ML-HSE06 gives the point defect Zn_Ti in BaMg₃N₄Ti in Cm (remark: further charges may be stable) an acceptor ionization energy (0/−) of 0.70 eV.

ML-r2SCAN gives Y5AuAl4 in P4/mmm a bulk elastic modulus of 70 GPa.

ML-r2SCAN+rVV10 with HSE06 band edges gives the point defect Ni_Ga in GaInS₃ in Cmc2₁ (remark: further charges may be stable) a (+/0) donor level above the valence band of 0.56 eV.

ML-PBEsol predicts that C₂GaMn₂Nb in P6₃/mmc has a predicted energy gap of 0.00 eV.

ML-r2SCAN gives amorphous Al39Y38Si23 oxide (remark: a learned potential made the glass) a static relative permittivity εr of 10.9.

ML-r2SCANh predicts that O₁₆PoPt₃Ti₄ in I4̄ has a static dielectric constant of 46.9.

ML-r2SCAN+U predicts that Ni₁₅O₂₈ in P1̄ has an electron band mass of 3.0 mₑ.

an ML model of a dielectric-dependent hybrid + spin-orbit coupling predicts that the β-Al₁.₂₅In₀.₅Ga₀.₂₅O₃/β-In₀.₂₅Al₀.₇₅GaO₃ heterojunction (substrate: β-Ga₂O₃(2̄01)) (remark: this method failed a lab check) has a conduction-band edge of β-Al₀.₇₅In₀.₂₅GaO₃ above that of β-Al₁.₂₅In₀.₅Ga₀.₂₅O₃ of -0.11 eV.

ML-r2SCAN+rVV10 with HSE06 band edges predicts that monolayer GeSe contacted by Cu(110) (remark: this method failed a lab check) has a barrier height ΦBn of 0.86 eV.

ML-r2SCAN gives CaCuRh₂ in R3m a predicted energy gap of 0.00 eV.

ML-r2SCAN+rVV10 predicts that a-Zn₀.₅₆Sn₀.₃₄Ga₀.₁O₁.₃₉ (remark: a learned potential made the glass) has a mass per unit volume of 6.05 g/cm^3.

ML-r2SCAN predicts that CsNiPS4 in I4/mcm has an ion-clamped dielectric constant (r²SCAN) of 3.93.

ML-r2SCAN predicts that CaMg₆Pd₂Sc₈Zn₂ in P1 has a plasma frequency of 2.12 eV.

ML-r2SCAN predicts that Ge₃SiTa₂(0001) in P3₁12 has an E_surf of 1.91 J/m².

ML-r2SCAN+rVV10 with HSE06 band edges gives Al(111) on SrO(110) (rock salt structure) a barrier height ΦBn of 0.76 eV.

ML-HSE06 on a learned potential's paths predicts that Ba vacancy (V_Ba) diffusion in Ba₈O₂₄Ti₇Zr in I4mm (ion charge: 2, path: the easiest) has an Em of 4.34 eV.

ML-r2SCAN gives Sn in dilute solid solution in fcc copper a solution enthalpy referenced to the pure solute element of 0.53 eV.

ML-r2SCAN gives GeS₈Sc₆Sn₂Te₄ in R3 an electronic part of the relative permittivity (εel) of 10.8.

ML-r2SCAN+rVV10 gives bilayer Ta3IrSe8 (remark: this method failed a lab check) a separation energy per unit area of 0.342 J/m².

an ML model of a dielectric-dependent hybrid + spin-orbit coupling predicts that the PbSnO₃/Na₀.₅K₀.₅SbO₃ heterojunction (substrate: Ba₀.₅Ca₀.₅HfO₃(001)) (remark: this method failed a lab check) has a valence-band edge of PbSnO₃ above that of K₀.₅Na₀.₅SbO₃ of 0.77 eV.

ML-r2SCAN+U predicts that Ni₃O₆V₂ in P1̄ has an electron band mass of 10.6 mₑ.

ML-r2SCAN gives Ba3SiSe5 in I4/mcm a hole effective mass of 0.81 mₑ.

ML-r2SCAN predicts that amorphous Sn58Ga26Si16 oxide (remark: a learned potential made the glass) has a static relative permittivity εr of 12.1.

ML-r2SCAN+rVV10 gives Br₃Cl₉Pt₃Se in I4₁/amd an electron band mass of 1.26 mₑ.